Ca17SnO18 (space group P4/mmm, No. 123)
functional: ML-HSE06
formation enthalpy: -2.89 eV/atom

MgAu4Zn2Sn (space group R-3m, No. 166)
functional: ML-r²SCAN
formation enthalpy: -0.22 eV/atom

Sb6ZnCl12 (space group P-1)
functional: ML-r²SCAN
formation enthalpy: -0.90 eV/atom

Ba7MgMn2Fe6O24 (space group Amm2, No. 38)
functional: ML-r2SCAN+U
formation enthalpy: -2.31 eV/atom

SmAl4C3P (space group P21/m)
functional: ML-r²SCAN
formation enthalpy: -0.47 eV/atom

La2IrHf3 (space group P6_3/mmc, No. 194)
functional: ML-r²SCAN
formation enthalpy: -0.27 eV/atom

Ba3Ag2Rh (space group F-43m, No. 216)
functional: ML-r2SCAN+rVV10
formation enthalpy: -0.16 eV/atom

Ca2ZrFeCoNi6S13 (space group R3m)
functional: ML-r²SCAN
formation enthalpy: -0.89 eV/atom

YbPrCd3Sb4 (space group Cccm)
functional: ML-r2SCAN+rVV10
formation enthalpy: -0.61 eV/atom

Ce5Br6Cl10F4 (space group P-1, No. 2)
functional: ML-r2SCAN+rVV10
formation enthalpy: -2.46 eV/atom

aluminium iodide (AlI3) (space group P2_1/c, No. 14)
functional: ML-r2SCAN+rVV10
formation enthalpy: -0.75 eV/atom

lyonsite-type Li2Ni2Mo3O12
functional: ML-r2SCAN+U
formation enthalpy: -1.91 eV/atom